Machine-learning estimates, not calculations

litharge-type SnO, nearest-neighbor pair of Si substituting for O and Mg at a Sn site / ML-HSE06 / equilibrium binding energy at the valence band's top: 2.57 eV
zinc-blende CdTe, nearest-neighbor pair of an In atom occupying a Cd site and Ca replacing a Cd atom / ML-predicted HSE06 / fixed-charge binding energy for Ca_Cd(0) + In_Cd(+1) → Ca_Cd–In_Cd(+1): 0.04 eV
zinc-blende GaAs, complex of one F atom in an interstitial position and an interstitial F atom at nearest-neighbour separation / ML-predicted HSE06 / binding energy (positive if they attract) (F_i(-1) + F_i(-1) → F_i–F_i(-2)): -0.1 eV
bixbyite In2O3 (space group Ia-3), one Cu atom in an interstitial position with a single Li atom replacing In as its nearest neighbour / estimated HSE06 / binding energy evaluated at mid-gap: 2.99 eV
wurtzite GaN, O at an interstitial site and P substituting for N on neighbouring sites / ML-predicted HSE06 / binding energy (positive if they attract) (between neutral defects): 0.3 eV
HfO2 (space group Pca21), Ba at a Hf site paired with W replacing a Hf atom / ML-predicted HSE06 / complex binding energy, Ba_Hf(-2) + W_Hf(-1) → Ba_Hf–W_Hf(-3): -0.07 eV
monoclinic ZrO2 (space group P21/c), C at an O site paired with C on the Zr site / ML-estimated HSE06 / binding energy for E_F pinned at the host's own trapped hole's level: 1.78 eV
β-Ga2O3, interstitial C directly beside Fe on the Ga sublattice / surrogate HSE06 / pair binding energy at total charge +1: 0.25 eV
4H-SiC, complex of a F_C substitution and Pd substituting for C / estimated HSE06 / stabilization energy of the pair in F_C(+2) + Pd_C(+1) → F_C–Pd_C(+3): 0.92 eV
zinc-blende InP, Be_In-Re_In complex / estimated HSE06 / binding energy of the +1 complex: 0.53 eV
wurtzite AlN (space group P63mc), nearest-neighbour pair of one Be atom in an interstitial position and a single Zr atom replacing Al / ML-estimated HSE06 / binding energy (positive if they attract) (Zr_Al(0) + Be_i(0) → Zr_Al–Be_i(0)): 1.05 eV
α-Al2O3, interstitial O and C on the O sublattice on neighbouring sites / surrogate HSE06 / binding energy (positive if they attract) (C_O(+3) + O_i(0) → C_O–O_i(+3)): 3.62 eV
cubic diamond (C), one Pt atom in place of a host C atom directly beside the Al-on-C substitution / surrogate HSE06 / defect-pair binding energy for Al_C(-1) + Pt_C(+1) → Al_C–Pt_C(0): 2.43 eV
rutile TiO2 (space group P42/mnm), W substituting for Ti directly beside an interstitial Cr atom / ML-estimated HSE06 / binding energy with pair and constituents neutral: 0.46 eV
silicon, C_i interstitial paired with a Mn interstitial / estimated HSE06 / pair binding energy for a Fermi level at the conduction band's bottom: 2.23 eV
alpha-quartz GeO2 (space group P3121), complex of substitutional Zr on the Ge site and the H interstitial at nearest-neighbour separation / surrogate HSE06 / E_B (neutral): 0.23 eV
Hf0.5Zr0.5O2 in hafnia's polar orthorhombic form, with Hf and Zr in alternate (001) planes, single Zr interstitial as a nearest neighbour of O at an interstitial site / ML-estimated HSE06 / binding energy of the neutral pair: 5.36 eV
zircon-type ZrSiO4, Na on the Zr sublattice directly beside P occupying one Si site / ML-HSE06 / energy gain upon Na_Zr(-3) + P_Si(-1) → Na_Zr–P_Si(-4): -0.31 eV
wurtzite ZnO, Cu occupying one Zn site as a nearest neighbour of an extra F atom between lattice sites / estimated HSE06 / binding energy of the pair in charge state -1: 0.2 eV
α-quartz SiO2, first-neighbour pair formed by substitutional Se on the O site and Be at an interstitial site / estimated HSE06 / binding energy at E_F = the valence band's top: -1.59 eV
BN (space group F-43m), complex of Ga in place of one B atom and Y in place of one B atom / ML-predicted HSE06 / binding energy (positive if they attract) (between neutral defects): -0.17 eV
wurtzite BeO, In atom occupying a Be site paired with substitutional Ta on the Be sublattice / ML-HSE06 / binding energy (positive if they attract) (In_Be(-1) + Ta_Be(-1) → In_Be–Ta_Be(-2)): 1.26 eV
zinc-blende GaP, Nb on Ga's site next to O on P's site / ML-estimated HSE06 / energy lowering upon pairing, Nb_Ga(0) + O_P(+1) → Nb_Ga–O_P(+1): 0.9 eV
zinc-blende GaSb, Nb on Ga's site next to Si on Sb's site / estimated HSE06 / binding energy, neutral complex from neutral partners: 0.01 eV